Estimates from a network trained on simulations for possibly hypothetical materials (not calculations).

When the interchange of one Ra atom and one La atom in RaLa2PtO5 (P4/mbm) (charge: 0) is calculated with ML-DFT-r2SCAN, the energy to exchange two nearby atoms is 1.52 eV.